Learned estimates of DFT results for known or invented materials (not calculations):

Nb3V5B8 [Ibam] by ML-DFT-r2SCAN → electrical resistivity at 300 K 17 uOhm cm
RhO2 on CdS (10-10) by ML-r2SCAN with HSE06 band edges (remark: this method failed a lab check) → n-type Schottky barrier height 0.9 eV
BeGeN2 [Pna21], vanadium-for-Be substitution, optimal growth conditions for forming the defect by ML-r2SCAN with HSE06 band edges (remark: further charges may be stable) → formation energy ΔEf with the Fermi level at the center of the bandgap 2.4 eV
Pt9Ag17Si [R3m] by ML-DFT-r2SCAN → shear modulus 44 GPa
a-Sb6Se78Si16 by ML-DFT-HSE06 (remark: a learned potential made the glass) → predicted electronic band gap ignoring tail states 2.3 eV
BaRu2O5(11-20) surface [P63mc] by ML-DFT-r2SCAN → ionization potential (IP) 4.4 eV
amorphous Hf53Sn47 oxide by ML-r2SCAN+rVV10 (remark: a learned potential made the glass) → elastic modulus 138 GPa
Sr2Sm3HfFe2 [Pm] by ML-DFT-r2SCAN → K0 30 GPa
a-LaTiSiOxNy (La:Ti:Si = 52:37:11, O:N = 86:14) by ML-r2SCAN+rVV10 (remark: a learned potential made the glass) → density (d) 5.3 g cm⁻³
PbTiO3/Sr0.5Pb0.5HfO3 on KTa0.75Nb0.25O3(001) by an ML model of a dielectric-dependent hybrid with spin–orbit coupling (remark: this method failed a lab check) → valence band lineup (first layer measured from the second layer) 0.3 eV
a-Si0.67Y0.17Mg0.16O1.755 by ML-DFT-r2SCAN (remark: a learned potential made the glass) → predicted band gap (tail states included) 4.6 eV
PbSnS2 [P21/c] by ML-r2SCAN+rVV10 → K0 33 GPa
Nb (110) coating on B2O3 (01−11) (trigonal boria structure) by ML-r2SCAN+rVV10 (remark: this method failed a lab check) → interfacial cleavage energy 0.9 J/m2
HfZr2Cu3Ni12 [I-4m2] by ML-DFT-r2SCAN → plasma energy ħω_p 2.9 eV
bilayer TaNi2TeSe by ML-r2SCAN+rVV10 (remark: this method failed a lab check) → reversible work of separation per unit interface area 0.37 J/m2
amorphous In73Al17Ga10 oxide by ML-r2SCAN+rVV10 (remark: a learned potential made the glass) → density (d) 6.2 g cm⁻³
CdSSe (Se fraction 0.1875)/Cd0.9375Mg0.0625S0.0625Se0.9375, (001) orientation, at the in-plane lattice constant of Hg0.6875Zn0.3125Se by ML-HSE06 with spin–orbit coupling (remark: this method failed a lab check) → conduction band lineup (second layer measured from the first layer) 0.0 eV
Ca3AlN3(210) surface [P4/mmm], from the bulk band edges by ML-DFT-r2SCAN → ionization potential (IP) 2.4 eV
Fm-3m HfC(100) on F-43m VFeSb(110) by ML-r2SCAN+rVV10 with HSE06 band edges (remark: this method failed a lab check) → n-type Schottky barrier height 0.7 eV
a-S4Sb11Te85 by ML-r2SCAN+rVV10 (remark: a learned potential made the glass) → elastic modulus 20 GPa
a-Si–C–H (58 at.% Si, 22 at.% C and 20 at.% H, 2.322 g/cm3) by ML-DFT-r2SCAN (remark: a learned potential made the glass) → static relative permittivity 13
In0.4375Ga0.5625As0.4375Sb0.5625/InP, (001) orientation, at the in-plane lattice constant of GaSb by ML-HSE06 with spin–orbit coupling (remark: this method failed a lab check) → valence band lineup (first layer measured from the second layer) 0.6 eV
LiNbO2 [R3m], Cl_O defect by ML-r2SCAN with HSE06 band edges (remark: further charges may be stable) → acceptor ionization energy (0/1-) 2.0 eV
Cu3Sn (001)/AlTaO4 (010) interface by ML-r2SCAN+rVV10 (remark: this method failed a lab check) → work of separation (WoS) 0.7 J/m2